Rough figures, taken from calculations and perturbed at random

formula  symmetry  system  theory  remark  result
monoclinic HfO2  P21/c  Y_Hf substitutional defect paired with the Cu interstitial at nearest-neighbour distance  approximate HSE06  -  0/-2 thermodynamic level below the CBM 0.37 eV
Al2O3  -  Fe on interstitial sites in the +3 charge state, corundum, unpaired electrons: 1  approximate r2SCAN  1 of the search's elastic bands or relaxations gave no result, which could hide a lower path; If the spin changes on the way, to 3 unpaired electrons, the barrier in r2SCAN in the smaller cell could be as low as 3.35 eV; If the spin changes on the way, to 5 unpaired electrons, the barrier in r2SCAN could be as low as 2.87 eV; In HSE06 the form with 5 unpaired electrons is 0.38 eV lower, and its own barrier is 2.80 eV  migration barrier (along [0 0 1]) 3.95 eV